Crystal  Space group  Functional  Bulk modulus [GPa]
Sr<sub>3</sub>HgSb  Cmcm, No. 63  ML-r2SCAN+rVV10  29.7
Ga<sub>2</sub>FeSiAgC  Cm, No. 8  ML-r2SCAN  111
Al<sub>2</sub>Ti<sub>2</sub>TaNbO<sub>12</sub>  Cm, No. 8  ML-r2SCAN  208
Bi3HfZrTa11O36  P1  ML-r2SCAN+rVV10  144
Mn<sub>3</sub>VSe<sub>4</sub>  Cmm2, No. 35  ML-r2SCAN  37.3
Ti<sub>6</sub>AuGa<sub>5</sub>  Immm, No. 71  ML-r2SCAN  129
Sn<sub>6</sub>CS<sub>2</sub>  C2/m, No. 12  ML-r2SCAN  29.1
SrZnNi<sub>2</sub>F<sub>8</sub>  Cmmm, No. 65  ML-r2SCAN+U  93
Bi2NbO5F  Pca21  ML-r2SCAN  73
BiZr<sub>4</sub>Te<sub>3</sub>  P-6m2, No. 187  ML-r2SCAN  94
NaCa<sub>2</sub>ReN<sub>4</sub>  Pmn2<sub>1</sub>, No. 31  ML-r2SCAN  71
Y<sub>3</sub>ThZn<sub>15</sub>Ge<sub>2</sub>Mo<sub>4</sub>  Pnnm, No. 58  ML-r2SCAN  114
Zr<sub>6</sub>TiAu<sub>2</sub>  P-62m, No. 189  ML-r2SCAN  111
Sr<sub>3</sub>CoO<sub>4</sub>  Cmmm, No. 65  ML-r2SCAN+U  103
PbEr2Se4  Pnma  ML-r2SCAN+rVV10  59
Y<sub>4</sub>TiNb  F-43m, No. 216  ML-r2SCAN  56